# Properties predicted by machine learning for materials that may not exist

When amorphous SiO2-MgO-TiO2 (molar ratio 48:35:17) is calculated with ML-DFT (r2SCAN) (remark: a learned potential made the glass), the predicted energy gap including band tails is 3.2 eV. When Ba2Sr3Ca5Zn5P10 in Cmc21 is calculated with ML-r2SCAN+rVV10, the average lattice thermal conductivity κL at room temperature without isotope scattering (Boltzmann transport equation, r2SCAN) is 2.0 W m⁻¹ K⁻¹. When NiAl(110) on Y-ended YB2(11−21) (aluminium diboride structure) is calculated with ML-r2SCAN+rVV10 (remark: this method failed a lab check), the interfacial work of separation is 2.3 J/m2. When Pb6SiO8 in P63mc is calculated with ML-DFT (r2SCAN) (remark: without LO-TO splitting), the maximum zone-center phonon frequency (no LO-TO splitting) is 870 cm^-1.